At the ML-r2SCAN+rVV10 level, amorphous Hf60Zr21Al19 oxynitride with 50% N (remark: a learned potential made the glass) shows a Young's modulus of 162 GPa. At the ML-r2SCAN+rVV10 level, melt-quenched amorphous GaH (atomic ratio Ga:H = 81:19, mass density 2.713 g cm⁻³) (remark: a learned potential made the glass) shows a Young's modulus of 122 GPa. According to ML-DFT-r2SCAN, a-CoFeB (atomic ratio Co:Fe:B = 49:38:13) (remark: a learned potential made the glass; the modulus is about 15% above a fully relaxed glass's) has a Young's modulus of 166 GPa. At the ML-r2SCAN+rVV10 level, melt-quenched amorphous SrSbSe (atomic ratio Sr:Sb:Se = 15:33:52) (remark: a learned potential made the glass) shows a Young's modulus of 24.1 GPa. At the ML-r2SCAN+rVV10 level, melt-quenched amorphous SbTeSe (atomic ratio Sb:Te:Se = 63:27:10) (remark: a learned potential made the glass) shows a Young's modulus of 25.6 GPa. According to ML-DFT-r2SCAN, a-NbCuSi (atomic ratio Nb:Cu:Si = 68:12:20) (remark: a learned potential made the glass; the modulus is about 15% above a fully relaxed glass's) has a Young's modulus of 151 GPa. According to ML-r2SCAN+rVV10, melt-quenched amorphous Zr₂₅.₃Ti₈O₆₆.₇ (remark: a learned potential made the glass) has a Young's modulus of 138 GPa. According to ML-r2SCAN+rVV10, amorphous Sb15Ge14Si71 (remark: a learned potential made the glass) has a Young's modulus of 83 GPa. At the ML-r2SCAN+rVV10 level, melt-quenched amorphous SiB:H (67 at.% Si, 18 at.% B and 15 at.% H, mass density 2.285 g cm⁻³) (remark: a learned potential made the glass) shows a Young's modulus of 113 GPa. According to ML-DFT-r2SCAN, melt-quenched amorphous SiB₂.₅₇₁ (remark: a learned potential made the glass; the modulus is about 15% above a fully relaxed glass's) has a Young's modulus of 158 GPa. According to ML-r2SCAN+rVV10, amorphous Ta29As22Pb13Se36 (remark: a learned potential made the glass) has a Young's modulus of 45.1 GPa. According to ML-DFT-r2SCAN, amorphous W53Mo47 (remark: a learned potential made the glass; the modulus is about 15% above a fully relaxed glass's) has a Young's modulus of 203 GPa. At the ML-r2SCAN+rVV10 level, amorphous Ba59Te25Pb16 oxide (remark: a learned potential made the glass) shows a Young's modulus of 32.1 GPa. According to ML-r2SCAN+rVV10, melt-quenched amorphous Zn–W–Si–Sn–O (16.3 at.% Zn, 10.2 at.% W, 4.6 at.% Si, 4.2 at.% Sn and 64.7 at.% O) (remark: a learned potential made the glass) has a Young's modulus of 66 GPa. At the ML-r2SCAN+rVV10 level, amorphous Hf55Mo32Y13 oxide (remark: a learned potential made the glass) shows a Young's modulus of 100 GPa. At the ML-r2SCAN+rVV10 level, melt-quenched amorphous GeAsSbTe (atomic ratio Ge:As:Sb:Te = 35:26:16:23) (remark: a learned potential made the glass) shows a Young's modulus of 35.4 GPa. According to ML-r2SCAN+rVV10, melt-quenched amorphous Zr₁₉.₉Si₁₂.₈Ca₁O₆₆.₃ (remark: a learned potential made the glass) has a Young's modulus of 102 GPa. At the ML-r2SCAN+rVV10 level, amorphous Hf62Zr22Sc13Y3 oxide (remark: a learned potential made the glass) shows a Young's modulus of 145 GPa. According to ML-r2SCAN+rVV10, melt-quenched amorphous TiSiC (atomic ratio Ti:Si:C = 22:42:36, mass density 2.934 g cm⁻³) (remark: a learned potential made the glass) has a Young's modulus of 256 GPa. At the ML-r2SCAN+rVV10 level, amorphous Hf54Sr38Ti8 oxide (remark: a learned potential made the glass) shows a Young's modulus of 94 GPa. According to ML-r2SCAN+rVV10, melt-quenched amorphous Zr₂₇.₇Te₅.₇O₆₆.₇ (remark: a learned potential made the glass) has a Young's modulus of 114 GPa. According to ML-r2SCAN+rVV10, melt-quenched amorphous InAgAsSe (atomic ratio In:Ag:As:Se = 16:16:6:62) (remark: a learned potential made the glass) has a Young's modulus of 29.6 GPa. According to ML-r2SCAN+rVV10, amorphous Si65B19Mg16 oxynitride with 15% N (remark: a learned potential made the glass) has a Young's modulus of 81 GPa. According to ML-DFT-r2SCAN, a-MoAl (atomic ratio Mo:Al = 78:22) (remark: a learned potential made the glass; the modulus is about 15% above a fully relaxed glass's) has a Young's modulus of 173 GPa.